Estimates from a network trained on simulations for possibly hypothetical materials (not calculations):

Tl4BiF7 [C2/m] / ML-r2SCAN+rVV10 shifted to the HSE06 gap / index of refraction for c-polarized light (589 nm) 2.0
MgNi3Ti2 [P4/mmm] / ML-r2SCAN meta-GGA / energy of the lowest-lying plasmon 14 eV
HfCa3 [Fm-3m] / ML-r2SCAN meta-GGA / lightness (L*) 82
S8Pd2Au [Immm] / ML-r2SCAN meta-GGA / average imaginary part of the interband relative permittivity (800–2500 nm) 13